Estimates from a network trained on simulations for materials that may not exist (not simulated directly):

ML-r²SCAN run on (110)-oriented Zn2ZrF8 surface (I-42m, #121) finished: ionisation energy = 9.5 eV
ML-r2SCAN+rVV10 with HSE06 band edges run on I-42d AgInS2(110) on Fm-3m BaSe(100) finished: valence band offset (AgInS2 relative to BaSe) = 0.2 eV